Surrogate-model predictions

Q: What does surrogate HSE give for the Cl_O–Cuᵢ center in bixbyite indium sesquioxide?
A: The complex binding energy (energy released on pairing) for EF at the CBM is -0.21 eV.